Output of a DFT surrogate for possibly hypothetical materials:

triclinic Sb7RhSi8O28 in No. 1 / ML-r2SCAN / formation energy from the elements: -2.2 eV/atom
CsH3PO3F in P21/c, (100) surface / ML-r²SCAN+rVV10 / specific surface energy: 0.2 J/m^2
Ba3V2O8(0001) [R-3m]/WC(11-20) [P-6m2] interface, lattice match 2 / ML-r²SCAN+rVV10 (remark: this method failed a lab check) / W_sep: 1.4 J/m^2
P63/mmc Ti3Al(0001) on C2/m In2Ge2O7(010) / ML-r²SCAN+rVV10 with HSE06 band edges (remark: this method failed a lab check) / electron injection barrier: -0.1 eV
hexagonal AlW2ScB4 in No. 194 / ML-r2SCAN / formation energy from the elements: -0.5 eV/atom
triclinic NaVSO4F2 in No. 1 / ML-r²SCAN+U and HSE06 / static dielectric constant ε0: 7
a-ZrFe (atomic ratio Zr:Fe = 75:25) / ML-r2SCAN (remark: a learned potential made the glass; the modulus is about 15% above a fully relaxed glass's) / elastic modulus: 67 GPa
trigonal Y4Ca3O9 in No. 164 / ML-r²SCAN+rVV10 / modulus of elasticity in shear: 56 GPa
tetragonal SnNi9V2 in No. 123 / ML-r2SCAN / formation energy from the elements: -0.1 eV/atom
MoGe2(001) [Pnma]/BN(0001) [P63/mmc] interface / ML-r²SCAN+rVV10 (remark: this method failed a lab check) / W_sep: 0.4 J/m^2
Ho4GaSe3 in Pm-3m / ML-HSE06 (remark: 4f levels left out) / estimated energy band gap: 0.0 eV
orthorhombic RuY3Sb4 in No. 57, point defect V_{Ru}⁰, Ru-rich regime / ML-r2SCAN / E_form: 0.5 eV
Sc3PtGe3 in Pnma, (100) surface / ML-r2SCAN / workfunction: 3.7 eV
InAs0.875Sb0.125/InAs0.5Sb0.5 on InP(001) / ML-HSE06 + SOC (remark: this method failed a lab check) / conduction band offset of InAs0.5Sb0.5 with respect to InAs0.875Sb0.125: 0.3 eV
monoclinic BiAgBr4 in No. 10, at T = 300 K / ML-r²SCAN+rVV10 / lattice thermal conductivity κl in the absence of isotopic disorder: 0.6 W/m·K
amorphous As53Ta47 oxide / an ML model of a learned potential / mass density ρm: 5.1 g/cm³